Machine-learning estimates, not calculations

Task: estimate the ML-estimated HSE06 result for interstitial Li next to interstitial N in β-Ga2O3 (C2/m).
Answer: fixed-charge binding energy for Li_i(+1) + N_i(0) → Li_i–N_i(+1) 0.26 eV